1. Cr9O22 (space group P2_1/m, No. 11): ML-r2SCAN+U average sound speed v_avg 3.5 km s⁻¹
2. Lu4Cr3Ag2Pd6 (space group I4/mmm, No. 139): ML-DFT (r2SCAN) reflectance at the dip minimum 42 %
3. Ca5Sb2OS (space group P4/mmm): ML-r2SCAN+rVV10 elastic tensor component C13 26 GPa
4. Mg6ReAu (space group Pm-3, No. 200): ML-DFT (r2SCAN) saturation magnetic polarisation Js 0.02 T